Estimates, from a fitted model

Columns: ML-estimated band gap [eV]; ML-estimated thermal conductivity k [W/(m K)]; ML-estimated atomic volume [Å^3]; ML-estimated formation enthalpy [eV/at.]; ML-estimated Debye θ [K]
PbF0.55Se0.315Te0.035S0.1 (space group Fm-3m), 1.3 0.8 23.6 -1.19 160
Ca2Te0.15Mo0.85O6, 3.1 2.2 13.54 -2.54 400
PbMo0.61W0.39O4, 3.5 1.4 14.91 -1.85 230
Hg3Bi2(SeBr4)2 (space group C2/m), 2.6 0.36 30.9 -0.61 120
Fe0.9Ge0.1Se (space group Fm-3m), 0.72 1.9 18.67 -0.36 230
KTl2BiS3, 1.4 0.47 28.8 -0.60 140
PbSi6S10, 2.3 1.6 23.1 -0.68 230
Ti(WO4)2 (space group P213), 3.5 3.7 16.60 -2.47 340